Machine-learning estimates, not calculations

When Ta₆S (100) on SnF₃ (110) is calculated with surrogate r2SCAN+rVV10 (remark: this method failed a lab check: work of separation), the work of separation is 2.24 J/m². When β-Co (111) on BAs (111)B is calculated with surrogate r2SCAN+rVV10 (remark: this method failed a lab check: work of separation), the work of separation is 2.7 J/m². We ran surrogate r2SCAN+rVV10 on Ag(001) on SrMoO4(112) (scheelite structure) (remark: this method failed a lab check: a work of adhesion's change between two substrates) and found that its work of separation is 0.62 J/m². When the Mo-terminated Mo₂B (001)–Cu (111) interface is calculated with surrogate r2SCAN+rVV10 (remark: this method has passed no lab check, and failed one on pairs that react), the work of separation is 4.02 J/m². We ran surrogate r2SCAN+rVV10 on the TiO2-terminated BaTiO₃ (001)–Al (001) interface (remark: this method failed a lab check: a work of adhesion's change between two substrates) and found that its work of separation is 1.43 J/m². When the ε-TaN-structured TaN (112̄0)–Fe (110) interface is calculated with surrogate r2SCAN+rVV10 (remark: this method has passed no lab check, and failed one on pairs that react), the work of separation is 3.18 J/m². When YGe (111) on PtSn (101̄0) is calculated with surrogate r2SCAN+rVV10, the work of separation is 1.62 J/m². When Nb (110) on Sr₂NBr (0001) is calculated with surrogate r2SCAN+rVV10 (remark: this method failed a lab check: work of separation), the work of separation is 0.68 J/m².